* InGaSi6C3N14 in P63mc, at 300 K: ML-r2SCAN isotopically pure lattice thermal conductivity 9.0 W/(m K)
* Co3Fe9Na2S13 in #61, T = 300 K: ML-r2SCAN isotopically pure lattice thermal conductivity 1.41 W/(m K)
* CoSr2Se2F2 in #115, T = 300 K: ML-r2SCAN isotopically pure lattice thermal conductivity 4.4 W/(m K)
* Tl12U4Ca8Se21S3 in #29: ML-r2SCAN+rVV10 mean lattice thermal conductivity with one isotope of each element at 300 K by the Boltzmann equation in r2SCAN 0.49 W/(m K)
* Ca2SbO3I in P1, at 300 K: ML-r2SCAN isotopically pure lattice thermal conductivity 1.95 W/(m K)
* MoNb2Mg4O12 in #148, temperature: 300: ML-r2SCAN mean lattice thermal conductivity with one isotope of each element at 300 K by the Boltzmann equation in r2SCAN 4.6 W/(m K)
* AuCu3O2 in #214, T = 300 K: ML-r2SCAN+U isotopically pure lattice thermal conductivity 1.54 W/(m K)
* Ag3K2FrP2 in #166: ML-r2SCAN mean lattice thermal conductivity with one isotope of each element at 300 K by the Boltzmann equation in r2SCAN 0.99 W/(m K)
* Mg2Ti3Zn2Se6O22 in C222, at 300 K: ML-r2SCAN isotopically pure lattice thermal conductivity 2.03 W/(m K)
* Bi5AlS9 in #6, T = 300 K: ML-r2SCAN isotopically pure lattice thermal conductivity 0.82 W/(m K)
* PbMg2O4 in Pnma, temperature: 300: ML-r2SCAN mean lattice thermal conductivity with one isotope of each element at 300 K by the Boltzmann equation in r2SCAN 4.1 W/(m K)
* TcMgF6 in #148, T = 300 K: ML-r2SCAN isotopically pure lattice thermal conductivity 7.4 W/(m K)
* PtRb2C2 in #164: ML-r2SCAN mean lattice thermal conductivity with one isotope of each element at 300 K by the Boltzmann equation in r2SCAN 7.0 W/(m K)
* Zn7BeGe8P16 in #2: ML-r2SCAN mean lattice thermal conductivity with one isotope of each element at 300 K by the Boltzmann equation in r2SCAN 32.0 W/(m K)
* Zr2N2O in #194: ML-r2SCAN mean lattice thermal conductivity with one isotope of each element at 300 K by the Boltzmann equation in r2SCAN 15.1 W/(m K)
* CoY2Se2S2 in F-43m, at 300 K: ML-r2SCAN isotopically pure lattice thermal conductivity 5.0 W/(m K)